Values estimated by a neural network for known or invented materials (not simulated directly)

With ML-DFT (r2SCAN), we obtain for triclinic Ca2Sc2SiCF2 (P-1) an estimated band gap of 0.09 eV.
Calculations on TlLaTe2 (Fm-3m) with ML-DD-RSH-CAM with spin-orbit coupling yield an estimated band gap of 1.07 eV.
Calculations on amorphous Fe46B19Co35 with ML-DFT (r2SCAN) (remark: a learned potential made the glass; the modulus is about 15% above a fully relaxed glass's) yield a Young's modulus of 177 GPa.
With ML-r2SCAN+U and HSE06, we obtain for monoclinic Na2FeNi4F12 (P21) an electronic permittivity of 2.24.
Calculations on amorphous Sb28Ge18Zr5Te49 with ML-r2SCAN+rVV10 (remark: a learned potential made the glass) yield a density of 5.72 g/cm³.
Calculations on the Ga0.5In0.5As/Al0.625Ga0.375As0.4375Sb0.5625 interface on a (001) GaAs substrate with ML-HSE06 + spin-orbit coupling (remark: this method failed a lab check) yield a hole barrier from the first layer into the second of -0.29 eV.
With ML-DFT (r2SCAN), we obtain for a Fe3Os electrode on a-ZrO2 (remark: a learned potential made the glass) a unrelaxed work of separation of 2.36 J/m².
Calculations on the Au(111)/zircon-structured YVO4(100) interface with ML-r2SCAN+rVV10 with HSE06 band edges yield an electron barrier of 0.74 eV.
Calculations on orthorhombic Sr4In3Ge (Amm2) with ML-DFT (r2SCAN) yield an energy of formation of -0.59 eV/atom.
With ML-DFT (r2SCAN), we obtain for rhombohedral AgOsSe4O (R3) an energy of formation of -0.25 eV/atom.
With ML-DFT (r2SCAN), we obtain for tetragonal mercury sulfide (P42/mnm) (temperature: 300) a mean lattice thermal conductivity with one isotope of each element at 300 K by the Boltzmann equation in r2SCAN of 0.59 W/(m K).
Calculations on monoclinic Fe(SO4)2Br (C2/m) with ML-hybrid DFT (HSE06) yield an estimated band gap of 2.02 eV.